Surrogate-model predictions

[ML-predicted HSE06] CuAu-I ordered GaInAs2 in P-4m2, tetragonal, Mg substitutional on In complexed with a Hf substitutional on In (Mg_In–Hf_In), an ordered alloy: binding energy for neutral pair from neutral constituents (isolated defects minus complex) = 0.88 eV
[ML-r2SCAN] diamond-cubic carbon, diffusion of the Cr_C-V_C complex, q=0: migration barrier = 8.45 eV
[ML-predicted HSE06] polar orthorhombic hafnium(IV) oxide, N_i migration, q=+1: migration barrier = 1.37 eV
[surrogate HSE06] 2H-WS2 in P63/mmc, Y on W's site next to a vacancy of S: binding energy for EF = Ev + Eg/2 (isolated defects minus complex) = 0.65 eV
[ML-predicted HSE06] GaP in F-43m, Hf migration by the interstitial mechanism, zinc-blende, charge +4: migration barrier = 2.11 eV
[ML-estimated HSE06] hafnium zirconate (HfZrO4) in Pc, monoclinic, Sr substitutional on Hf complexed with a C substitutional on O (Sr_Hf–C_O), an ordered alloy: binding energy for C_O⁺⁶ + Sr_Hf⁻² → (C_O–Sr_Hf)⁺⁴ (isolated defects minus complex) = 2.81 eV
[surrogate HSE06] c-diindium trioxide, interstitial Co complexed with a Ti substitutional on In (Co_i–Ti_In) (remark: shallow levels aren't counted): triple donor level (+3/+2) above Ev = 1.59 eV
[ML-HSE06] 4H-carborundum, Zn substitutional on Si complexed with a Ga substitutional on Si (Zn_Si–Ga_Si) (remark: shallow levels aren't counted): triple acceptor level (−2/−3) above Ev = 1.72 eV
[ML-estimated HSE06] cubic Y2O3 in Ia-3, Ti on Y's site next to interstitial Mn: binding energy for Ti_Y⁻¹ + Mn_i⁻¹ → (Ti_Y–Mn_i)⁻² (isolated defects minus complex) = 0.47 eV
[ML-predicted HSE06] gallium mononitride (GaN), Sn substitutional on Ga complexed with a Hf substitutional on Ga (Sn_Ga–Hf_Ga): binding energy for neutral pair from neutral constituents (isolated defects minus complex) = -0.31 eV
[surrogate HSE06] diamond cubic Si in Fd-3m, interstitial C next to interstitial Na: binding energy for neutral pair from neutral constituents (isolated defects minus complex) = 1.2 eV
[surrogate HSE06] zinc telluride (ZnTe), Si substitutional on Zn complexed with a Si substitutional on Te (Si_Zn–Si_Te): binding energy for n-type limit, EF = Ec (isolated defects minus complex) = 0.51 eV
[ML-predicted HSE06] quartz (silicon(IV) oxide) in P3221, trigonal, Te substitutional on O complexed with an I substitutional on O (Te_O–I_O) (remark: shallow levels aren't counted): double donor level (+2/+1) above Ev = 1.32 eV
[ML-r2SCAN] corundum aluminum(III) oxide, I_i migration, q=+1: migration barrier = 1.66 eV
[ML-HSE06] zincblende zinc monosulfide, W substitutional on Zn complexed with a P substitutional on S (W_Zn–P_S): binding energy for P_S⁻¹ + W_Zn⁰ → (P_S–W_Zn)⁻¹ (isolated defects minus complex) = 0.47 eV
[estimated HSE06] monoclinic zirconium(IV) oxide in P21/c, monoclinic, N substitutional on O complexed with a Cd substitutional on Zr (N_O–Cd_Zr): binding energy for Cd_Zr⁻² + N_O⁺² → (Cd_Zr–N_O)⁰ (isolated defects minus complex) = 1.56 eV
[estimated HSE06] c-boron nitride, Sn substitutional on B complexed with a C substitutional on B (Sn_B–C_B): binding energy for EF = Ev + Eg/2 (isolated defects minus complex) = -0.57 eV
[ML-estimated r2SCAN] gallium monoarsenide (GaAs), Fe_i migration, q=+3: migration barrier = 0.86 eV
[ML-estimated HSE06] beta-gallium sesquioxide, Te substitutional on O complexed with a Fe substitutional on Ga (Te_O–Fe_Ga): binding energy for neutral pair from neutral constituents (isolated defects minus complex) = 0.18 eV
[ML-estimated HSE06] zinc monoxide (ZnO), Hf substitutional on Zn complexed with a Fe substitutional on Zn (Hf_Zn–Fe_Zn): binding energy for Fe_Zn⁺¹ + Hf_Zn⁺² → (Fe_Zn–Hf_Zn)⁺³ (isolated defects minus complex) = -0.76 eV
[ML-estimated HSE06] 2H-tungsten(IV) selenide, Mg substitutional on W complexed with a Cl substitutional on Se (Mg_W–Cl_Se): binding energy for Cl_Se⁺¹ + Mg_W⁻³ → (Cl_Se–Mg_W)⁻² (isolated defects minus complex) = 2.03 eV
[ML-estimated HSE06] rutile tin(IV) oxide, interstitial Mn complexed with a C substitutional on O (Mn_i–C_O): binding energy for C_O⁻¹ + Mn_i⁺¹ → (C_O–Mn_i)⁰ (isolated defects minus complex) = 1.84 eV
[ML-HSE06] aluminium nitride (AlN), Re substitutional on Al complexed with a Re substitutional on Al (Re_Al–Re_Al): binding energy for Re_Al⁺¹ + Re_Al⁺¹ → (Re_Al–Re_Al)⁺² (isolated defects minus complex) = 0.15 eV
[ML-r2SCAN] rhombohedral yttrium oxide fluoride, Bi_i migration, q=+3: migration barrier = 2.19 eV
[surrogate r2SCAN] β-trisilicon tetranitride, Sr_i migration, q=+2: migration barrier = 0.23 eV
[ML-estimated r2SCAN] α-quartz germanium(IV) oxide, As_i migration, q=+5: migration barrier = 1.47 eV
[ML-estimated HSE06] diamond-cubic Ge in Fd-3m, interstitial O next to interstitial vanadium (V, which isn't a vacancy) (remark: shallow levels aren't counted): double donor level (+2/+1) above Ev = 0.11 eV
[ML-r2SCAN] rocksalt titanium(IV) carbide, diffusion of the Ba_Ti-V_Ti complex: migration barrier = 4.91 eV
[surrogate HSE06] alpha-tin(II) oxide in P4/nmm, tetragonal, vacancy on the Sn sublattice complexed with a Fe substitutional on Sn (V_Sn–Fe_Sn): binding energy for p-type limit, EF = Ev (isolated defects minus complex) = 0.75 eV
[surrogate HSE06] rutile TiO2 in P42/mnm, C on Ti's site next to interstitial H: binding energy for C_Ti⁻¹ + H_i⁺¹ → (C_Ti–H_i)⁰ (isolated defects minus complex) = 1.12 eV
[ML-predicted HSE06] cubic boron monoarsenide in F-43m, cubic, interstitial Li complexed with interstitial Fe (Li_i–Fe_i) (remark: shallow levels aren't counted): double donor level (+2/+1) above Ev = 0.43 eV